Neither calculated nor measured, every value below is a machine-learned model's estimate of what the named method would find. Some random noise has been added.

The interfacial work of separation that ML-estimated r2SCAN+rVV10 assigns to the CuZn(110)/rock salt-type MgO(110) stack with 8.0e14 atoms/cm² of N between the layers (remark: this method failed a lab check: a work of adhesion's change between two substrates) is 1.69 J/m².
In the ML-estimated HSE06 description of Be on the Ge sublattice and Pt at an interstitial site side by side in germanium, the neutral-state binding energy is 1.47 eV.
For the Pb(111)/Al-ended 211 MAX-type Ti2AlC(0001) interface after the addition of a sheet density of 2.8e14 S atoms per cm² (remark: not checked against measurements), ML-estimated r2SCAN gives the interfacial work of separation as 0.3 J/m2.
Using ML-estimated r2SCAN, we find that the work of separation (relaxed, with the impurity staying on whichever surface gives the lower energy) for the Sb(0001)/MnP-type NiSi(011) junction incorporating 6.0 H atoms per square nanometre (remark: not checked against measurements) is 0.1 J/m².
[ML-estimated HSE06] The binding energy for one Ni atom in an interstitial position directly beside the Au interstitial in bulk 2H-WS2 (remark: all defects neutral) is about 0.80 eV.
When the nearest-neighbour pair of a vacancy on the Si sublattice and a single Se atom replacing Ge in SiGe is treated with ML-estimated HSE06, the neutral-pair binding energy is 2.79 eV.
The ML-estimated HSE06 prediction for the cluster binding energy (isolated neutral vacancy and dopants minus the neutral cluster) of the vacancy-centred P3AsV cluster in germanium is 5.6 eV.
What does ML-estimated HSE06 give for the total complex binding energy (summed formation energies of the neutral constituents minus that of the neutral cluster) of a monovacancy with two P and one As substituted in its first shell in Ge? 4.18 eV.
Q: What is the ML-estimated r2SCAN+rVV10 interfacial work of separation for matlockite-type LaOBr(001) covered first with 1.3e15 atoms/cm² of P and then with Ni(111) (remark: this method failed a lab check: a work of adhesion's change between two substrates)? A: about 0.5 J/m².
Entry for one Pd atom in an interstitial position located at the Si(001)/amorphous Sc0.9Al0.1O1.5 boundary (remark: an idealized interface; a learned potential made the glass): ML-estimated r2SCAN segregation energy (final minus initial energy as the dopant leaves the semiconductor interior for the best interface site) = about 0.0 eV.
The ML-estimated r2SCAN+rVV10 data give the relaxed separation work for Cd(0001) on matlockite-type LaOBr(001) with H at a coverage of 0.42 ML where the two meet (remark: this method failed a lab check: a work of adhesion's change between two substrates) as 0.30 J/m².
Evaluating the binding energy (drop in energy from two distant neutral defects to one neutral pair) for W at an interstitial site adjacent to the Hf_i defect in La2O3 with ML-estimated HSE06 gives -0.2 eV.
